At the ML-GGA-PBEsol level, Sr4HfCo4Si2Ni7 in #123 shows a shear modulus of 38.3 GPa.
According to ML-r2SCAN+U, mercuric iodate (Hg(IO3)2) in #4 has a bulk modulus of 32.7 GPa.